These calculated values have been blurred a little, so none is exact

Q: What does approximate r2SCAN meta-GGA give for diffusion of interstitial Ga in wurtzite ZnO (P63mc) (charge state +3) (remark: In r2SCAN a form with the displaced host atom further from the guest, or the host further rearranged, lies up to 0.3 eV below the lowest compact form)?
A: The migration energy for two-dimensional diffusion in the (0 0 1) plane is 1.43 eV.

Q: What does approximate HSE06 hybrid DFT give for interstitial Ni complexed with In at a substitutional site in diamond cubic Si (Fd-3m)?
A: The ε(0/−) − Ev is 0.52 eV.

Task: estimate the approximate r2SCAN meta-GGA result for diffusion of the C_N-V_N complex in wurtzite AlN (P63mc) (charge state +2).
Answer: migration energy for two-dimensional diffusion in the (0 0 1) plane 3.32 eV

Task: estimate the approximate HSE06 hybrid DFT result for a Ti substitutional on Hf complexed with a B substitutional on Si in hafnon (HfSiO4).
Answer: association energy (positive means attraction) for (B_Si-Ti_Hf) (q = -2) formed from B_Si (q = -1) + Ti_Hf (q = -1) -0.11 eV

Task: estimate the approximate HSE06 hybrid DFT result for the Ga vacancy complexed with a Si substitutional on Ga in CuAu-type In0.5Ga0.5As (an ordered alloy) (remark: Si_Ga–v_Ga can rearrange into a lower defect; v_Ga can rearrange into a lower defect).
Answer: association energy (positive means attraction) for neutral pair from neutral constituents 0.42 eV

Q: What does approximate HSE06 hybrid DFT give for diffusion of interstitial Na in zincblende GaSb (F-43m) (charge state +1)?
A: The three-dimensional migration energy is 1.38 eV.

Q: What does approximate HSE06 hybrid DFT give for interstitial H complexed with a F substitutional on O in alpha-quartz GeO2 (remark: F_O–H_i(-2) has rearranged away from the named sites; the host may rearrange around F_O–H_i(-2); at or just beyond a band edge in HSE06)?
A: The ε(0/2−) − Ev is 5.93 eV.

Q: What does approximate HSE06 hybrid DFT give for an Y substitutional on Hf complexed with a W substitutional on Hf in ordered Hf0.5Zr0.5O2 (Pc) (an ordered alloy) (remark: some electrons of W_Hf–Y_Hf(-5) may be the host's own; W_Hf–Y_Hf(-5) may not be converged; some electrons of W_Hf(-4) may be the host's own)?
A: The association energy (positive means attraction) for (W_Hf-Y_Hf) (q = -5) formed from W_Hf (q = -4) + Y_Hf (q = -1) is -0.68 eV.

Q: What does approximate HSE06 hybrid DFT give for Mg migration by the interstitial mechanism in SiC (P63mc) (4H, charge +2)?
A: The migration energy for two-dimensional diffusion in the (0 0 1) plane is 1.95 eV.

Q: What does approximate r2SCAN meta-GGA give for diffusion of interstitial Al in zincblende GaAs (F-43m) (charge state +1)?
A: The three-dimensional migration energy is 1.19 eV.

Task: estimate the approximate HSE06 hybrid DFT result for vanadium migration by the interstitial mechanism in C (Fd-3m) (diamond-cubic, charge +1).
Answer: three-dimensional migration energy 2.76 eV

Task: estimate the approximate HSE06 hybrid DFT result for Lu on Hf's site next to Si on Hf's site in monoclinic HfO2 (P21/c) (remark: some electrons of Lu_Hf–Si_Hf(-2) may be the host's own).
Answer: ε(−/2−) − Ev 4.8 eV

Q: What does approximate HSE06 hybrid DFT give for the O vacancy complexed with an Y substitutional on Zr in zircon-type ZrSiO4?
A: The ε(+/−) − Ev is 3.61 eV.

Task: estimate the approximate HSE06 hybrid DFT result for a Sn substitutional on Si complexed with a Mg substitutional on Si in low quartz (SiO2) (remark: the host may rearrange around Mg_Si–Sn_Si(+2); the host may rearrange around Mg_Si(+1); a lower state of Mg_Si(+1) may be missing).
Answer: association energy (positive means attraction) for (Mg_Si-Sn_Si) (q = +2) formed from Mg_Si (q = +1) + Sn_Si (q = 0) + h⁺ 0.84 eV

Task: estimate the approximate HSE06 hybrid DFT result for the Zn vacancy complexed with an Al substitutional on Zn in ZnGaInO4 (P2/m) (an ordered alloy) (remark: the host may rearrange around v_Zn(0)).
Answer: association energy (positive means attraction) for neutral pair from neutral constituents 2.4 eV

Q: What does approximate HSE06 hybrid DFT give for the B vacancy complexed with a S substitutional on N in BN (F-43m) (remark: v_B(-3) may not be converged)?
A: The association energy (positive means attraction) for (S_N-V_B) (q = -2) formed from S_N (q = +1) + V_B (q = -3) is 4.6 eV.